Estimates for ideal, clean interfaces

Ag2F(10-10) (P-3m1)/Ga(111) (Cmce) stack
functional: ML-estimated r2SCAN+rVV10
work of separation W_sep: 1.71 J/m^2

YPt3(111) (Pm-3m)/Rb2Se(111) (Fm-3m) stack
functional: ML-estimated r2SCAN+rVV10
remark: this method failed a lab check: work of separation
work of separation W_sep: 0.98 J/m^2

ScPdSb(100) (F-43m)/Ba2PdF6(100) (Cmce) stack
functional: ML-estimated r2SCAN+rVV10
work of separation W_sep: 1.65 J/m^2

I4mm Pb2ZrTiO6(110) [perovskite (100)] on Fm-3m LiF(100)
functional: ML-estimated r2SCAN+rVV10
work of separation W_sep: 1.19 J/m^2

ZrPtGe(100) (Pnma)/Y2BiO2(001) (I4/mmm) stack
functional: ML-estimated r2SCAN+rVV10
work of separation W_sep: 3.17 J/m^2

Pnma HfSi(110) on Cmc21 Ge2ON2(100)
functional: ML-estimated r2SCAN+rVV10
remark: this method failed a lab check: work of separation
work of separation W_sep: 2.66 J/m^2

R-3c Al2O3(0001) on F-43m CuBr(111)A
functional: ML-estimated r2SCAN+rVV10
work of separation W_sep: 0.72 J/m^2

interface between Na(110) and LaGaO3(010) (orthorhombic perovskite type)
functional: ML-estimated r2SCAN+rVV10
remark: this method failed a lab check: a work of adhesion's change between two substrates
work of separation W_sep: 2.25 J/m^2